Estimates for ideal, clean interfaces

Crystal & Theory & Remark & Interfacial work of separation [J m-2] \\
\hline
hexagonal LaCu₂ (101̄1)/hexagonal MnSb (101̄0) & ML-r2SCAN+rVV10 & - & 1.8 \\
Td-WTe₂ (001)/cubic MgAg (111) & ML-r2SCAN+rVV10 & - & 0.8 \\
cubic ScAl₃ (110)/cubic Li₃Sb (110) & ML-r2SCAN+rVV10 & this method failed a lab check: work of separation & 1.2 \\
Fm-3m Al(111) on Pm-3n Nb3Ge(110) & ML-r2SCAN+rVV10 & - & 4.2 \\